Estimates, from a fitted model

Columns: ML-estimated band gap [eV]; ML-estimated thermal conductivity [W/(cm K)]; ML-estimated shear modulus [GPa]; ML-estimated bulk modulus B [GPa]; ML-estimated Debye temperature [K]
BaZr0.95Ir0.05O3 3.59, 0.058, 98, 157, 533
chromium trisulfide (CrS3) 1.09, 0.052, 37.3, 48.6, 374
Ba4NaGe3ClO10 4.70, 0.015, 30.3, 67, 317
Nb2Bi1.75La0.25PbO9 3.16, 0.011, 52, 89, 337
CaMnMo3O8 1.09, 0.039, 67, 147, 469
Bi0.23Sb1.77S3 1.49, 0.009, 17.2, 30.9, 210
CrSnSe3 0.68, 0.016, 20.1, 40.6, 211
BaLa2Mn3O10 1.89, 0.023, 81, 151, 466